Surrogate-model predictions

At the ML-DFT (r2SCAN) level, monoclinic Hf4Nb2Au6In4SnSb in No. 5 shows a bulk modulus of 125 GPa.
At the ML-r²SCAN+rVV10 level, tetragonal MgCd2ZnPo4 in No. 121 shows a bulk modulus of 37.4 GPa.
According to ML-DFT (r2SCAN), tetragonal MgNi2Ga in No. 123 has a bulk modulus of 130 GPa.
According to ML-DFT (r2SCAN), YZr2Mn4N10 in P2/m has a bulk modulus of 170 GPa.